crystal, method, remark, result
amorphous Al92Y8 oxide, ML-DFT-r2SCAN, a learned potential made the glass, predicted band gap (tail states included) 4.16 eV
a-Al₀.₄₄Ta₀.₃₇Ti₀.₁₉O₁.₉₆₅, ML-DFT-HSE06, a learned potential made the glass, predicted band gap (tail states included) 4.44 eV
a-Al₀.₈Ti₀.₁₁Sr₀.₀₉OxNy (N/(N+O) = 0.35), ML-DFT-HSE06, a learned potential made the glass, predicted band gap (tail states included) 3.49 eV
a-Si₀.₇₂La₀.₁₈Al₀.₁O₁.₈₆, ML-DFT-r2SCAN, a learned potential made the glass, predicted band gap (tail states included) 4.45 eV
a-Si₀.₄₂Al₀.₃₆Ta₀.₁₄La₀.₀₈O₁.₈₅, ML-DFT-HSE06, a learned potential made the glass, predicted band gap (tail states included) 5.28 eV
a-Si₀.₄₈Y₀.₂₉Al₀.₂₃OxNy (N/(N+O) = 0.15), ML-DFT-r2SCAN, a learned potential made the glass, predicted band gap (tail states included) 3.84 eV
a-Y₀.₄₂La₀.₃₇Mg₀.₂₁O₁.₃₉₅, ML-DFT-HSE06, a learned potential made the glass, predicted band gap (tail states included) 4.74 eV
amorphous Si94Nb6 oxide, ML-DFT-r2SCAN, a learned potential made the glass, predicted band gap (tail states included) 4.40 eV
a-As₁₉Ge₉Se₇₂, ML-r²SCAN+D3, a learned potential made the glass, predicted band gap excluding tail states 1.72 eV
a-As₃₄Se₃₀Te₃₆, ML-DFT-HSE06, a learned potential made the glass, predicted band gap excluding tail states 1.62 eV
amorphous Ta54Sb46 oxynitride with 11% N, ML-DFT-HSE06, a learned potential made the glass, predicted band gap (tail states included) 3.54 eV
amorphous Ta55Si28Y9Sc8 oxide, ML-DFT-r2SCAN, a learned potential made the glass, predicted band gap (tail states included) 3.84 eV